Machine-learning estimates, not calculations

Si-I, single vacancy neighboring interstitial vanadium by ML-predicted HSE06 => binding energy (positive if they attract) (v_Si(-1) + vanadium_i(0) → v_Si–vanadium_i(-1)) 3.01 eV
wurtzite AlN (P63mc, #186), Fe_Al-Ti_Al associate by surrogate HSE06 (remark: shallow levels aren't counted) => transition level above valence band (-1/-2) 5.47 eV
SiC (P63mc, #186), diffusion of silicon-site tin via silicon vacancies, 4H, -1 charge state by estimated r2SCAN => migration barrier 3.75 eV
quartz (SiO2) (P3221, #154), Hf_Si-Si_i associate by ML-HSE06 => binding energy (positive if they attract) (between neutral defects) 0.93 eV
HfZrO4 (Pc, #7), Co_i-Cu_i associate, compositionally ordered alloy by ML-HSE06 => binding energy (positive if they attract) (Co_i(+1) + Cu_i(+1) → Co_i–Cu_i(+2)) 0.19 eV
ZnS (F-43m, #216), diffusion of sulfur-site selenium via sulfur vacancies, zinc-blende, +2 charge state by surrogate HSE06 => migration barrier 1.79 eV
wurtzite GaN (P63mc), interstitial Ga next to interstitial Ga by ML-estimated HSE06 (remark: shallow levels aren't counted) => transition level below conduction band (+4/+2) 1.97 eV
Al2O3 (C2/m, #12), diffusion of aluminum-site rhenium via aluminum vacancies, θ-phase, -2 charge state by ML-r2SCAN => migration barrier 2.98 eV
2H-WSe2 (P63/mmc, #194), Ag_W-Mg_W associate by estimated HSE06 => binding energy (positive if they attract) (between neutral defects) 1.19 eV
Ge (Fd-3m, #227), tantalum hopping between interstitial positions, diamond-cubic, +2 charge state by ML-estimated r2SCAN => migration barrier 1.76 eV
monoclinic ZrO2, Al_Zr-Be_i associate by surrogate HSE06 (remark: shallow levels aren't counted) => transition level above valence band (+1/-1) 4.57 eV
β-Ga2O3, Al_Ga-Ta_Ga associate by ML-HSE06 => binding energy (positive if they attract) (between neutral defects) 0.02 eV